ML estimates for possibly hypothetical materials (not simulated directly)

Q: What does ML-r²SCAN give for the (100) surface of Na2TaO2(PO4) (C2/c) (from the bulk band edges)?
A: The ionisation energy is 5.85 eV.

Task: estimate the ML-HSE result for a (401)-oriented surface of Ni6V7ZrO25 (C2, No. 5) (from the bulk band edges).
Answer: ionisation energy 7.54 eV

Task: estimate the ML-r²SCAN result for a (10-10)-oriented surface of BiGdO3 (P6_3cm, No. 185) (from the bulk band edges).
Answer: ionisation energy 4.90 eV

Q: What does ML-HSE give for a (100)-oriented surface of SnAuY (F-43m, No. 216) (from the bulk band edges)?
A: The ionisation energy is 3.85 eV.

Q: What does ML-r²SCAN give for a (101)-oriented surface of CdAg2GeSe2S2 (C2, No. 5) (from the bulk band edges)?
A: The ionisation energy is 5.74 eV.

Q: What does ML-r2SCAN+rVV10 give for the (101) surface of Sc2MnSe4 (C2/m) (from the bulk band edges)?
A: The ionisation energy is 5.32 eV.

Q: What does ML-HSE give for the (31-1) surface of Sn2Cu2HfS5 (C2/m) (from the bulk band edges)?
A: The ionisation energy is 5.12 eV.

Q: What does ML-HSE give for a (10-10)-oriented surface of Al6B4Te15 (P6_3mc, No. 186) (from the bulk band edges)?
A: The ionisation energy is 5.40 eV.

Task: estimate the ML-HSE result for a (10-1)-oriented surface of C14H15NO (Pc, No. 7) (from the bulk band edges).
Answer: ionisation energy 5.85 eV

Task: estimate the ML-r2SCAN+rVV10 result for a (112)-oriented surface of AgV2O8 (C2/m, No. 12) (from the bulk band edges).
Answer: ionisation energy 7.59 eV

Q: What does ML-r²SCAN give for the (31-1) surface of CaY4O7 (C2/c) (from the bulk band edges)?
A: The ionisation energy is 5.61 eV.

Task: estimate the ML-r2SCAN+rVV10 result for a (0001)-oriented surface of Li3N (P6_3/mmc, No. 194) (from the bulk band edges).
Answer: ionisation energy 2.63 eV

Q: What does ML-HSE give for the (100) surface of LiLa2SbO6 (P21/c) (from the bulk band edges)?
A: The ionisation energy is 6.79 eV.

Task: estimate the ML-HSE result for a (100)-oriented surface of BaB4O7 (Pmn2_1, No. 31) (from the bulk band edges).
Answer: ionisation energy 6.45 eV

Q: What does ML-HSE give for the (101) surface of NbPO5 (P4/nmm) (from the bulk band edges)?
A: The ionisation energy is 9.63 eV.

Q: What does ML-r²SCAN give for a (001)-oriented surface of CaGeP2O8 (C2/m, No. 12) (from the bulk band edges)?
A: The ionisation energy is 5.09 eV.